Estimates, from a fitted model

# ML-estimated thermal conductivity [W/m·K]; ML-estimated incompressibility [GPa]
La3Tl2AgBr12 0.395, 25
Cu5Ba4O9 2.82, 90
GdSbTe2O 1.13, 48
Al0.1In0.9N 26.2, 140
KCl0.92Br0.08 3.84, 18
Hf3Ba5O11 2.59, 130
AlSiS3 3.79, 42
Mg5O4Te 6.3, 100
CuIn0.4Ga0.6S2 3.63, 79
AgTe3O8 2.22, 73
Mg3Li3Na3As4 3.11, 36
Fe2Zn4PrO8 3.30, 140
MoCs2O3 1.68, 35
Sn2KCl5 0.63, 18
TmPrYbRbSe5 0.93, 44
Ag8Si0.05Ge0.95Te6 0.259, 41
TbYO3 3.12, 150
Zn3N4 6.3, 110
Tl3PS3 0.451, 21
PtKCsSe3 0.75, 20
Nb2Ce3SbO11 1.57, 120
hexagonal Cr3GeSe2 (P63/mmc, #194) 2.48, 73
cubic LaO3 (Pm-3m, #221) 3.51, 120
Ho3As0.05Nb0.95O7 0.97, 140